crystal & symmetry & system & method & defect formation energy E$_{form}$ of a closely spaced antisite pair [eV] \\
\hline
cubic VMo$_3$ & Fm$\bar{3}$m, #225 & Mo–V antisite pair, charge: 0 & ML-DFT (r2SCAN) & 0.33 \\
monoclinic BiSb$_7$Se$_{12}$ & C2/m, #12 & Bi–Sb antisite pair, charge: 0 & ML-r2SCAN+rVV10 & -0.07 \\
orthorhombic Cs$_5$U$_2$O$_4$ICl$_8$ & Immm, #71 & Cs–U antisite pair, charge: 0 & ML-r2SCAN+rVV10 & 4.53 \\
hexagonal Sr$_5$Sb$_3$ & P6$_3$/mcm, #193 & Sb–Sr antisite pair, charge: 0 & ML-r2SCAN+rVV10 & 5.01 \\